Machine-learning estimates, not calculations

{"compound": "Ti5Se4 (110) grown on platinum (111)", "method": "ML-predicted r2SCAN+rVV10", "W_sep [J m-2]": 2.5}